Task: estimate the ML-r2SCAN with HSE06 band edges result for Lu5Si3 in contact with Si(111), with Bi segregated at the interface (remark: this method failed a lab check).
Answer: electron barrier 0.23 eV

Task: estimate the ML-HSE06 + spin-orbit coupling result for the In0.75Ga0.25As0.5625P0.4375/AlAsSb (Sb fraction 0.6875) heterojunction, (001) orientation, at the in-plane lattice constant of InP (remark: this method failed a lab check).
Answer: electron barrier from the first layer into the second 0.80 eV